Q: What does ML-DFT-r2SCAN give for a LaC2/ZnO(10-10) Schottky junction?
A: The interface energy per unit area is -1.9 J/m2.

Task: estimate the ML-DFT-HSE06 result for monoclinic cesium cadmium phosphate (#4).
Answer: predicted VBM–CBM gap 4.9 eV

Q: What does ML-r²SCAN+rVV10 give for SrLaCuTe3 (Cmcm)?
A: The isotope-pure κph at room temperature, averaged over directions (BTE, r2SCAN) is 1.1 W/m-K.

Task: estimate the ML-r²SCAN+rVV10 with HSE06 band edges result for an oxygen vacancy in rhombohedral barium calcium rhodium oxide (Ba3CaRhO6) (#167) (remark: further charges may be stable).
Answer: (0/-1) acceptor level above the valence band 1.5 eV

Task: estimate the ML-DFT-r2SCAN result for a dilute Mo solute in Sc (Pm-3n).
Answer: ΔH_sol (elemental solute reference) 0.8 eV

Task: estimate the ML-DFT-r2SCAN result for orthorhombic GeTe3 (#25).
Answer: plasma frequency ωp 7.6 eV

Q: What does ML-r²SCAN+rVV10 give for the (111) surface of cubic Rh3Pb intermetallic (#221)?
A: The E_surf is 1.6 J/m2.

Task: estimate the ML-DFT-HSE06 result for substitutional zirconium on the magnesium site in orthorhombic calcium magnesium oxide (Ca5MgO6) (#72) (remark: further charges may be stable).
Answer: (0/-1) acceptor level above the valence band 5.3 eV

Q: What does ML-DFT-r2SCAN give for orthorhombic molybdenum magnesium carbide (MoMgC2) (#38)?
A: The shear modulus is 91 GPa.

Q: What does ML-DFT-r2SCAN give for an amorphous SiO2/HfO2 gate stack with 75% Ba–25% Po oxide dipole layer (remark: a learned potential made the glass; this method failed a lab check; the HfO2 is largely crystalline)?
A: The ΔVT is -1.34 V.

Q: What does ML-r²SCAN with HSE06 band edges give for substitutional fluorine on the sulfur site in arsenopyrite (iron sulfarsenide) (remark: further charges may be stable)?
A: The (+1/0) donor level above the valence band is 0.5 eV.

Task: estimate the ML-DFT-r2SCAN result for Rb2MgO2 (Ibam).
Answer: bulk modulus K 42 GPa

Task: estimate the ML-DFT-HSE06 result for a-Te-Se-Sb-Si (23 at.% Se, 9 at.% Sb and 7 at.% Si, balance Te) (remark: a learned potential made the glass).
Answer: predicted energy gap excluding band tails 1.4 eV

Task: estimate the ML-DFT-r2SCAN result for a crystalline TaZrN2/amorphous Al2O3 stack (remark: a learned potential made the glass; this method failed a lab check).
Answer: EWF 4.5 eV

Q: What does ML-r²SCAN+rVV10 give for CuAu(101) on Ga-terminated Ti2GaC(0001) (remark: this method failed a lab check)?
A: The reversible work per unit area to separate the interface into two free surfaces is 2.7 J/m2.

Task: estimate the ML-RPBE result for the (001) surface of monoclinic zirconium molybdenum antimonide (ZrMoSb4) (#8).
Answer: RPBE Ead(CO) -1.3 eV